{"compound": "GeCl3", "space_group": "Fm-3m", "system": "(211) surface, from the bulk band edges", "method": "ML-r²SCAN", "E_vac − E_VBM [eV]": 7.37}
{"compound": "stack with a mixed oxide of promethium (50%) and yttrium (50%) between amorphous SiO2 and amorphous HfO2 at a coverage of 10.9×10¹⁴ cations/cm²", "method": "ML-r²SCAN", "remark": "a learned potential made the glass; this method failed a lab check; the HfO2 is largely crystalline", "threshold-voltage change (ΔVTH) [V]": -0.484}
{"compound": "cubic AuZn(110) contact to tetragonal TeO2(100), fit 2", "method": "ML-r2SCAN+rVV10 with HSE06 band edges", "remark": "this method failed a lab check", "electron injection barrier [eV]": 1.69}
{"compound": "PrMn2ZnMo6Pd4", "space_group": "F-43m", "method": "ML-r²SCAN", "modulus of rigidity (G) [GPa]": 60}
{"compound": "tetragonal AlInAs2(100) [zincblende (110)] on a tetragonal SnO(001) substrate", "method": "ML-r2SCAN+rVV10 with HSE06 band edges", "valence-band offset (AlInAs2 minus SnO) [eV]": -0.27}
{"compound": "cubic TbHg(100)/cubic Cu(111) stack", "method": "ML-r2SCAN+rVV10", "remark": "this method failed a lab check", "work of separation [J m⁻²]": 3.02}
{"compound": "YK6F12", "space_group": "Cmmm, No. 65", "method": "ML-r2SCAN+rVV10", "B0 [GPa]": 32.9}
{"compound": "TiSc4Pb2O12", "space_group": "P1, No. 1", "system": "neutral missing O atom, at the O-rich extreme", "method": "ML-r²SCAN", "defect formation enthalpy ΔHf [eV]": 1.86}
{"compound": "Na2YbWO4(PO4)", "space_group": "Ibca", "method": "ML-r²SCAN", "effective mass of holes [m_e]": 26.8}
{"compound": "MgP2O6", "space_group": "C2/c", "system": "N on O's site", "method": "ML-HSE", "remark": "further charges may be stable", "(+1/0) CTL above the VBM [eV]": 0.42}
{"compound": "Bi2RhSr", "space_group": "Immm, No. 71", "system": "neutral missing Rh atom, at the Rh-rich extreme", "method": "ML-r²SCAN", "defect formation enthalpy ΔHf [eV]": 0.75}
{"compound": "AlGaAs2(110) contacted by Nb3Ga", "method": "ML-r2SCAN with HSE06 band edges", "remark": "this method failed a lab check", "electron injection barrier [eV]": 0.74}
{"compound": "Li2HfZnW2O10", "space_group": "R3", "method": "ML-r2SCAN+rVV10", "B0 [GPa]": 125}
{"compound": "(013)-oriented In3AsP2 surface", "space_group": "Imm2, No. 44", "system": "from the bulk band edges", "method": "ML-HSE", "E_vac − E_VBM [eV]": 5.33}
{"compound": "Ce3CaRb3As8", "space_group": "R-3m, No. 166", "method": "ML-r2SCAN+rVV10", "plasma frequency [eV]": 1.20}
{"compound": "(001)-oriented SnSr2O4 surface", "space_group": "Cmce, No. 64", "system": "from the bulk band edges", "method": "ML-r²SCAN", "E_vac − E_VBM [eV]": 6.29}
{"compound": "NiTlLaPuO6", "space_group": "Pc, No. 7", "method": "ML-HSE", "estimated bandgap [eV]": 2.46}
{"compound": "a-Ca0.8Nb0.2O1.11N0.12–4H-SiC interface", "method": "ML-r2SCAN with hybrid band edges", "remark": "a learned potential made the glass; this method failed a lab check", "conduction-band offset (Ca0.8Nb0.2O1.11N0.12 minus 4H-SiC) [eV]": -0.56}
{"compound": "K4Ga3Si3Sn2Te4", "space_group": "I4/mmm, No. 139", "method": "ML-r2SCAN+rVV10", "formation energy [eV atom⁻¹]": -0.51}
{"compound": "Ba3GeH6NCl", "space_group": "C2/c, No. 15", "method": "ML-r²SCAN", "B0 [GPa]": 32.8}
{"compound": "(102)-oriented AlPd2Fe3 surface", "space_group": "P4/mmm, No. 123", "method": "ML-r²SCAN", "E_surf [J m⁻²]": 1.89}
{"compound": "Ca4SrO5", "space_group": "C2/m, No. 12", "system": "Cl incorporated on the O sublattice", "method": "ML-r2SCAN with HSE06 band edges", "remark": "further charges may be stable", "(+1/0) CTL above the VBM [eV]": 5.17}
{"compound": "Zr2Pd3Ni2O12", "space_group": "P2/m, No. 10", "method": "ML-r2SCAN+U", "B0 [GPa]": 151}
{"compound": "amorphous S23Si64Te13", "method": "an ML model of a learned potential", "ρ_mass [g/cm³]": 3.14}
{"compound": "Be2CaS3", "space_group": "Cc, No. 9", "system": "F incorporated on the S sublattice", "method": "an ML model of the study of a defect (r2SCAN, against HSE06's band edges)", "remark": "further charges may be stable", "defect formation energy for a midgap Fermi level, minimized over the allowed atomic chemical potentials [eV]": 0.58}
{"compound": "La2WSe4O2", "space_group": "Cc", "method": "ML-r²SCAN", "formation energy [eV atom⁻¹]": -2.14}
{"compound": "tetragonal Fe2B(101)/orthorhombic NbB(001) stack", "method": "ML-r2SCAN+rVV10", "remark": "this method failed a lab check", "work of separation [J m⁻²]": 4.79}
{"compound": "CdS", "space_group": "F-43m", "system": "N on S's site", "method": "ML-HSE", "remark": "further charges may be stable", "(0/-1) CTL above the VBM [eV]": 0.66}
{"compound": "Ga0.1875In0.8125As/Al0.625In0.375Sb interface, (110) orientation, at the in-plane lattice constant of GaSb", "method": "ML-HSE06 with spin–orbit coupling", "remark": "this method failed a lab check", "conduction-band offset (In0.375Al0.625Sb minus In0.8125Ga0.1875As) [eV]": 1.39}
{"compound": "amorphous SiO2/HfO2 with an oxide layer of 50% V and 50% La", "method": "ML-r²SCAN", "remark": "a learned potential made the glass; this method failed a lab check; the HfO2 is largely crystalline", "threshold-voltage change (ΔVTH) [V]": -0.387}
{"compound": "CeGeO4", "space_group": "I422, No. 97", "method": "ML-r²SCAN", "average electron effective mass [m_e]": 44}
{"compound": "hexagonal BN(0001)/rhombohedral KNdS2(10-14) stack", "method": "ML-r2SCAN+rVV10", "remark": "this method failed a lab check", "work of separation [J m⁻²]": 0.33}